# A fitted model's guesses for materials that may not exist (not calculations)

Calculations on NiH20C12N7O7 [C2] with ML-r2SCAN+rVV10 shifted to the HSE06 gap yield a birefringence at long wavelengths of 0.210.
Calculations on Tl4YNp3S8 [P-1] with ML-r2SCAN+rVV10 shifted to the HSE06 gap yield a birefringence at long wavelengths of 0.134.
With ML-r2SCAN+rVV10 shifted to the HSE06 gap, we obtain for SrAlSbSe4 [Cmm2] a birefringence at long wavelengths of 0.260.
With ML-r2SCAN shifted to the HSE06 gap, we obtain for Sr4Bi2Te [I-42d] a birefringence at long wavelengths of 0.031.
With ML-r2SCAN+rVV10 shifted to the HSE06 gap, we obtain for C5H3CuFN3S [P21/c] a birefringence at long wavelengths of 0.53.
With ML-r2SCAN+rVV10 shifted to the HSE06 gap, we obtain for Sr4GeI4 [C2/m] a birefringence at long wavelengths of 0.148.
With ML-r2SCAN+rVV10 shifted to the HSE06 gap, we obtain for Sr3GeS5 [I4/mcm] a birefringence at long wavelengths of 0.0177.
With ML-r2SCAN+U shifted to the HSE06 gap, we obtain for La4MgCu3O12 [P-1] a birefringence at long wavelengths of 0.31.
With ML-r2SCAN+U shifted to the HSE06 gap, we obtain for CsGdFe2O5 [Pmma] a birefringence at long wavelengths of 0.048.
Calculations on Sc2GeTe4 [I-4] with ML-r2SCAN+rVV10 shifted to the HSE06 gap yield a birefringence at long wavelengths of 0.250.
With ML-r2SCAN shifted to the HSE06 gap, we obtain for Li2Ti2CoPtSi2 [P-4m2] a birefringence at long wavelengths of 0.043.
With ML-r2SCAN shifted to the HSE06 gap, we obtain for Ba2(OH)2ICl [P3m1] a birefringence at long wavelengths of 0.0186.
Calculations on Sr2AlSbSe5 [Cmc2_1] with ML-r2SCAN+rVV10 shifted to the HSE06 gap yield a birefringence at long wavelengths of 0.153.
Calculations on Li3NbSi2O8 [P-3m1] with ML-r2SCAN shifted to the HSE06 gap yield a birefringence at long wavelengths of 0.055.
With ML-r2SCAN+rVV10 shifted to the HSE06 gap, we obtain for C15H10As2O [P-1] a birefringence at long wavelengths of 0.223.
With ML-r2SCAN shifted to the HSE06 gap, we obtain for AmAcO2Te [I4mm] a birefringence at long wavelengths of 0.226.
With ML-r2SCAN+rVV10 shifted to the HSE06 gap, we obtain for CaIn2P2 [Imm2] a birefringence at long wavelengths of 0.145.
With ML-r2SCAN+rVV10 shifted to the HSE06 gap, we obtain for Ba6H4Br8O3 [C2/c] a birefringence at long wavelengths of 0.0145.
With ML-r2SCAN shifted to the HSE06 gap, we obtain for Mg2Co3CrS8 [R-3m] a birefringence at long wavelengths of 0.056.
Calculations on P2O3 [P-3m1] with ML-r2SCAN shifted to the HSE06 gap + SOC yield a birefringence at long wavelengths of 0.142.
Calculations on NiSnCl4 [P-1] with ML-r2SCAN+U shifted to the HSE06 gap yield a birefringence at long wavelengths of 0.099.
Calculations on SrNi3V2O8(OH)2 [R-3m] with ML-r2SCAN+U shifted to the HSE06 gap yield a birefringence at long wavelengths of 0.035.
Calculations on AgGa5Te8 [P-42m] with ML-r2SCAN shifted to the HSE06 gap + SOC yield a birefringence at long wavelengths of 0.068.
With ML-r2SCAN+rVV10 shifted to the HSE06 gap, we obtain for C4H7MnN3O6S [P-1] a birefringence at long wavelengths of 0.246.